Learned estimates of DFT results for real and hypothetical materials

Ba6Rh2AsBr3 [No. 12] by ML-r2SCAN+rVV10 => CBM effective mass 1.28 m_0